Estimates, from a fitted model

ML-estimated bulk modulus K [GPa]:
Pm-3n Zr3Ga 100
Ca3Cl4O 42
TiZrInN 160
Rb6CoSe4 19
Cr2Nb2O11 34
Sc2Al18Si3C18 170
Fe0.9W0.1 170
DyFeS3 80
Pm2Te3 57
CsMgFeF6 43
Nb0.25Ti0.75Si2 160
Mg0.9263Hg0.0488Al0.102Si0.922Te2.974 31
cubic Sm0.1Nd0.9O2.9 (Fm-3m) 120
Tb2NGe2 100
SrSn3O 53
Fe3ZnO 170
Pt0.26Ir0.74 330
MgSi2 63
CuCo 150
SrCH2ClO3 39
CoGaTi 150
LaO 130
rhombohedral InYb3O6 (R-3) 160
Mo3Sb5.9Te1.1 110